Values estimated by a neural network for real and hypothetical materials (not simulated directly)

When CdAlAsTe [R3m] is calculated with ML-r²SCAN+rVV10, the estimated direct band gap is 1.22 eV.
We ran ML-r²SCAN+rVV10 on amorphous Al20.1Zn15.6P5.3O59 (remark: a learned potential made the glass) and found that its average cation coordination is 4.31.
We ran ML-r²SCAN with HSE06's shift on amorphous Hf21.5Zr8.2Al4.4O65.9 (remark: a learned potential made the glass; this method failed a lab check) and found that its refractive index at a wavelength of 633 nm is 2.081.
We ran ML-DFT (r2SCAN) on Ca2Mg4ScCu24Au6 [Pm] and found that its reflectivity (633 nm) is 72.4 %.
We ran ML-r²SCAN+rVV10 on ordered Ba2.25Sr0.75LaTe3S [P4_2/mmc] and found that its wavelength of the dip in reflectivity is 707 nm.
When Sr2PdSe [R-3m] (at 300 kelvin) is calculated with ML-r²SCAN+rVV10, the frequency below which phonons contribute 90% of κ_L is 106 cm⁻¹.
We ran ML-DFT (r2SCAN) on V3NiN [Pm-3m] and found that its interband contribution to ε_2 at 3 eV is 19.8.
We ran ML-r²SCAN+U+rVV10 on Fr3MnMo6Br6Cl11 [P-31c] and found that its m_h* along c is 5.9 m0.